Learned estimates of DFT results.

ML-r2SCAN+rVV10 run on amorphous Zr–Hf–Ga–O (21.07 at.% Zr, 11.71 at.% Hf, 0.67 at.% Ga and 66.56 at.% O) (remark: a learned potential made the glass) finished: mean cationic coordination number ⟨CN⟩ = 6.49
ML-r2SCAN+rVV10 run on GaAs2 (Fm-3m) finished: ε″ (interband, 2 eV) = 14.2
ML-r2SCAN run on tetragonal La2Sb2In (P4/mbm, tetragonal) finished: product of electrical resistivity ρ and carrier mean free path λ = 28.3 ×10⁻¹⁶ Ω m²
ML-r2SCAN+rVV10 shifted to the HSE06 gap run on rhombohedral ordered GeS0.25Se0.75 (R3m, rhombohedral) finished: optical birefringence at 589 nm = 0.51
ML-r2SCAN run on tetragonal In8PtMg2 (P4/mmm, tetragonal) finished: ε″ (interband, 1 eV) = 72
ML-r2SCAN run on orthorhombic GaZn2MgP3O12 (P212121, orthorhombic), T = 300 K finished: percent of lattice heat conduction due to interband phonon tunneling = 21.8
ML-r2SCAN+rVV10 run on monoclinic SnTe2S6 (C2/m, monoclinic) finished: predicted fundamental gap including spin–orbit effects = 0.87 eV
ML-r2SCAN run on monoclinic Pb3In5 (Cm, monoclinic) finished: net spin moment = 0.000 μ_B/atom